According to ML-r2SCAN+rVV10, Si0.79Ta0.21O2.1 glass (remark: a learned potential made the glass) has an elastic modulus (E) of 67 GPa. According to ML-r2SCAN meta-GGA, La2ScAu2 (P4/mbm) has a plasma energy ħω_p of 2.77 eV. According to ML-r2SCAN meta-GGA, Tl3P4AuS16 (Pmmn) has a G of 6.9 GPa. According to ML-r2SCAN+rVV10 with HSE06 band edges, N_Se in As2SeS2 (P2_1/c) (remark: further charges may be stable) has a (-/0) defect level above the top of the valence band of 0.61 eV. According to ML-r2SCAN+rVV10, R-3c Al2O3(0001) on R-3m KErTe2(0001) (remark: this method failed a lab check) has a work of separation of 0.75 J/m2. At the ML-r2SCAN+rVV10 with HSE06 band edges level, NiSi2 (110)/ML PdS2 (remark: this method failed a lab check) shows an electron barrier height of 0.68 eV. According to an ML model of a learned potential, amorphous Si82Sc13Y5 oxide has a mass density of 2.45 g/cm^3. At the ML-r2SCAN+rVV10 level, a (001)-oriented SnAs2Te surface (Pmc2_1) shows a specific surface energy of 0.27 J/m2. According to ML-HSE06 hybrid DFT, CaAgRuAs2 (calcium silver ruthenium arsenide) (I-4m2) has an estimated Eg of 0.00 eV. At the ML-r2SCAN meta-GGA level, Mn in Al at 550 K shows a segregation free energy at grain boundaries (ΔF_seg) of -0.10 eV. At the ML model of a dielectric-dependent hybrid + spin-orbit coupling level, the NaSbO3/Sr0.5Ba0.5HfO3 interface, strained to SrHf0.25Ti0.75O3 (001) (remark: this method failed a lab check) shows an Ec(Ba0.5Sr0.5HfO3) - Ec(NaSbO3) of 3.29 eV. According to ML-r2SCAN with HSE06's shift, amorphous Ti54Hf46 oxide (remark: a learned potential made the glass; this method failed a lab check) has an estimated Tauc-plot optical bandgap of 4.16 eV. According to ML-r2SCAN+rVV10, Hf0.64Ti0.27W0.09O2.09 glass (remark: a learned potential made the glass) has a formation energy of -3.45 eV/atom. At the ML-r2SCAN meta-GGA level, Sn2ClF3 (P2_12_12_1) shows an estimated Eg of 3.79 eV. At the ML-r2SCAN+rVV10 level, the interface between Ag (111) and Ga-terminated Ti2GaC (0001) (remark: this method failed a lab check) shows a work of separation of 2.22 J/m2. According to ML-r2SCAN meta-GGA, a dilute P solute in Ta (P6_3/mmc) has a heat of solution with respect to the pure elemental solute of -0.97 eV.